Learned estimates of DFT results for possibly hypothetical materials (not simulated directly):

Calculations on bilayer CrCuP2Se6 with ML-r2SCAN+rVV10 (remark: this method failed a lab check) yield a work of adhesion of 0.274 J/m2.